A fitted model's guesses for possibly hypothetical materials (not first-principles results):

Crystal, Space group, Method, Remark, Result
In0.9375Ga0.0625As0.875Sb0.125/Al0.375Ga0.625As0.0625Sb0.9375 on In0.5Ga0.5As(001), -, ML-HSE06+SOC, this method failed a lab check, hole barrier from the first layer into the second -0.3 eV
orthorhombic Be9NbCu3Te6Se7, Ibca, ML-DFT-HSE06, -, electronic permittivity 7.2